Surrogate-model predictions for real and hypothetical materials (not calculations):

[an ML model of a dielectric-dependent hybrid + SOC] junction between NaTaO3 and NaSbO3, strained to KTaO3 (001) (remark: this method failed a lab check): barrier height for electrons going from NaTaO3 to NaSbO3 = -1.68 eV
[an ML model of a dielectric-dependent hybrid + SOC] Ba0.5Pb0.5Hf0.75Sn0.25O3/Sr0.5Ca0.5ZrO3 on KTa0.25Nb0.75O3(001) (remark: this method failed a lab check): barrier height for electrons going from Ba0.5Pb0.5Hf0.75Sn0.25O3 to Sr0.5Ca0.5ZrO3 = 1.13 eV
[an ML model of a dielectric-dependent hybrid + SOC] junction between Ba0.5Ca0.5Hf0.25Sn0.75O3 and PbGe0.75Hf0.25O3, strained to SrTi0.75Ge0.25O3 (001) (remark: this method failed a lab check): barrier height for electrons going from Ba0.5Ca0.5Hf0.25Sn0.75O3 to PbHf0.25Ge0.75O3 = -0.91 eV
[an ML model of a dielectric-dependent hybrid + SOC] junction between β-In0.5Al1.5O3 and β-Ga1.25Al0.75O3, strained to β-Al0.5Ga1.5O3 (010) (remark: this method failed a lab check): barrier height for electrons going from β-Al1.5In0.5O3 to β-Al0.75Ga1.25O3 = 0.03 eV
[an ML model of a dielectric-dependent hybrid + SOC] junction between Pb0.5Sr0.5TiO3 and La0.5Y0.5Al0.25Sc0.75O3, strained to NdGaO3 (001) (remark: this method failed a lab check): barrier height for electrons going from Sr0.5Pb0.5TiO3 to La0.5Y0.5Al0.25Sc0.75O3 = 2.85 eV
[an ML model of a dielectric-dependent hybrid + SOC] junction between KSb0.75Ta0.25O3 and PbGe0.75Ti0.25O3, strained to KTa0.25Sb0.75O3 (001) (remark: this method failed a lab check): barrier height for electrons going from KTa0.25Sb0.75O3 to PbTi0.25Ge0.75O3 = 0.89 eV
[an ML model of a dielectric-dependent hybrid + SOC] junction between Pb0.5Sr0.5TiO3 and Bi0.5La0.5ScO3, strained to BaSnO3 (001) (remark: this method failed a lab check): barrier height for electrons going from Sr0.5Pb0.5TiO3 to La0.5Bi0.5ScO3 = 1.04 eV
[an ML model of a dielectric-dependent hybrid + SOC] NaTaO3/BiIn0.25Lu0.75O3 on La0.5Bi0.5AlO3(001) (remark: this method failed a lab check): barrier height for electrons going from NaTaO3 to BiIn0.25Lu0.75O3 = 0.56 eV
[an ML model of a dielectric-dependent hybrid + SOC] junction between NaTaO3 and BiSc0.75Al0.25O3, strained to Sr0.5Pb0.5SnO3 (001) (remark: this method failed a lab check): barrier height for electrons going from NaTaO3 to BiAl0.25Sc0.75O3 = 0.07 eV
[an ML model of a dielectric-dependent hybrid + SOC] junction between NaTaO3 and Ca0.5Ba0.5HfO3, strained to PbSnO3 (001) (remark: this method failed a lab check): barrier height for electrons going from NaTaO3 to Ba0.5Ca0.5HfO3 = 1.69 eV
[an ML model of a dielectric-dependent hybrid + SOC] junction between β-Al0.25In0.25Ga1.5O3 and β-AlGa0.75In0.25O3, strained to β-Ga2O3 (010) (remark: this method failed a lab check): barrier height for electrons going from β-Al0.25In0.25Ga1.5O3 to β-AlIn0.25Ga0.75O3 = 0.63 eV
[an ML model of a dielectric-dependent hybrid + SOC] junction between Ba0.5Sr0.5Zr0.25Hf0.75O3 and PbHf0.5Zr0.5O3, strained to LaScO3 (001) (remark: this method failed a lab check): barrier height for electrons going from Ba0.5Sr0.5Zr0.25Hf0.75O3 to PbZr0.5Hf0.5O3 = -1.37 eV
[an ML model of a dielectric-dependent hybrid + SOC] junction between SrZrO3 and PbGe0.75Ti0.25O3, strained to SrZr0.5Sn0.5O3 (001) (remark: this method failed a lab check): barrier height for electrons going from SrZrO3 to PbTi0.25Ge0.75O3 = -2.12 eV
[an ML model of a dielectric-dependent hybrid + SOC] junction between LaGaO3 and LaScO3, strained to PbHfO3 (001) (remark: this method failed a lab check): barrier height for electrons going from LaGaO3 to LaScO3 = 0.90 eV
[an ML model of a dielectric-dependent hybrid + SOC] β-Ga2O3/β-AlGaO3 on β-In0.25Ga1.75O3(−201) (remark: this method failed a lab check): barrier height for electrons going from β-Ga2O3 to β-AlGaO3 = 0.81 eV
[an ML model of a dielectric-dependent hybrid + SOC] SrGeO3/NaNb0.5Sb0.5O3 on SrTiO3(001) (remark: this method failed a lab check): barrier height for electrons going from SrGeO3 to NaNb0.5Sb0.5O3 = 2.01 eV
[an ML model of a dielectric-dependent hybrid + SOC] junction between β-Ga1.5Al0.5O3 and β-Al0.25In0.25Ga1.5O3, strained to β-Al1.5In0.25Ga0.25O3 (001) (remark: this method failed a lab check): barrier height for electrons going from β-Al0.5Ga1.5O3 to β-Al0.25In0.25Ga1.5O3 = -0.43 eV
[an ML model of a dielectric-dependent hybrid + SOC] BiYO3/Ba0.5Pb0.5ZrO3 on PbHfO3(001) (remark: this method failed a lab check): barrier height for electrons going from BiYO3 to Ba0.5Pb0.5ZrO3 = 0.24 eV
[an ML model of a dielectric-dependent hybrid + SOC] junction between LaSc0.25Al0.75O3 and KTaO3, strained to NaTaO3 (001) (remark: this method failed a lab check): barrier height for electrons going from LaAl0.75Sc0.25O3 to KTaO3 = -2.46 eV
[an ML model of a dielectric-dependent hybrid + SOC] junction between NaTaO3 and Ag0.5K0.5SbO3, strained to La0.5Bi0.5Al0.25Sc0.75O3 (001) (remark: this method failed a lab check): barrier height for electrons going from NaTaO3 to K0.5Ag0.5SbO3 = -2.40 eV
[an ML model of a dielectric-dependent hybrid + SOC] junction between β-Al0.75In0.5Ga0.75O3 and β-Al0.25In0.25Ga1.5O3, strained to β-Al0.25Ga1.75O3 (010) (remark: this method failed a lab check): barrier height for electrons going from β-Al0.75In0.5Ga0.75O3 to β-Al0.25In0.25Ga1.5O3 = 0.05 eV
[an ML model of a dielectric-dependent hybrid + SOC] YAl0.25In0.75O3/CaHf0.75Sn0.25O3 on SrZrO3(001) (remark: this method failed a lab check): barrier height for electrons going from YAl0.25In0.75O3 to CaHf0.75Sn0.25O3 = 0.85 eV
[an ML model of a dielectric-dependent hybrid + SOC] junction between YLuO3 and KNbO3, strained to SrTiO3 (001) (remark: this method failed a lab check): barrier height for electrons going from YLuO3 to KNbO3 = -3.88 eV
[an ML model of a dielectric-dependent hybrid + SOC] junction between β-Ga1.5In0.5O3 and β-In0.5Al1.5O3, strained to β-In0.25Ga1.75O3 (001) (remark: this method failed a lab check): barrier height for electrons going from β-In0.5Ga1.5O3 to β-Al1.5In0.5O3 = 1.08 eV
[an ML model of a dielectric-dependent hybrid + SOC] AgNbO3/KNbO3 on LaScO3(001) (remark: this method failed a lab check): barrier height for electrons going from AgNbO3 to KNbO3 = 0.02 eV
[an ML model of a dielectric-dependent hybrid + SOC] junction between β-Ga0.5Al1.5O3 and β-Ga0.75Al1.25O3, strained to β-Al0.75Ga1.25O3 (010) (remark: this method failed a lab check): barrier height for electrons going from β-Al1.5Ga0.5O3 to β-Al1.25Ga0.75O3 = -0.19 eV
[an ML model of a dielectric-dependent hybrid + SOC] junction between SrGeO3 and Ba0.5Pb0.5Sn0.25Ti0.75O3, strained to YScO3 (001) (remark: this method failed a lab check): barrier height for electrons going from SrGeO3 to Ba0.5Pb0.5Sn0.25Ti0.75O3 = 1.06 eV
[an ML model of a dielectric-dependent hybrid + SOC] junction between NaTaO3 and SrHfO3, strained to BaTiO3 (001) (remark: this method failed a lab check): barrier height for electrons going from NaTaO3 to SrHfO3 = 1.98 eV
[an ML model of a dielectric-dependent hybrid + SOC] junction between β-Al0.5In0.25Ga1.25O3 and β-Ga0.5Al1.5O3, strained to β-Ga2O3 (−201) (remark: this method failed a lab check): barrier height for electrons going from β-Al0.5In0.25Ga1.25O3 to β-Al1.5Ga0.5O3 = 0.92 eV
[an ML model of a dielectric-dependent hybrid + SOC] junction between SrZrO3 and BiGa0.25Al0.75O3, strained to KTaO3 (001) (remark: this method failed a lab check): barrier height for electrons going from SrZrO3 to BiAl0.75Ga0.25O3 = -1.91 eV
[an ML model of a dielectric-dependent hybrid + SOC] junction between KSb0.75Ta0.25O3 and Ba0.5Pb0.5Zr0.75Hf0.25O3, strained to NdScO3 (001) (remark: this method failed a lab check): barrier height for electrons going from KTa0.25Sb0.75O3 to Ba0.5Pb0.5Zr0.75Hf0.25O3 = 2.40 eV
[an ML model of a dielectric-dependent hybrid + SOC] junction between Ca0.5Sr0.5HfO3 and KNbO3, strained to K0.5Ag0.5NbO3 (001) (remark: this method failed a lab check): barrier height for electrons going from Sr0.5Ca0.5HfO3 to KNbO3 = -3.15 eV